Learned estimates of DFT results for real and hypothetical materials (not first-principles results).

| Compound | Space group | Case | Method | Formation energy E_f [eV] |
|---|---|---|---|---|
| NaPS2 | R-3, rhombohedral | neutral S vacancy, S-rich limit | ML-r2SCAN | 1.52 |
| AlAu2 | I4/mmm | neutral Al vacancy, Al-rich | ML-r2SCAN | 0.93 |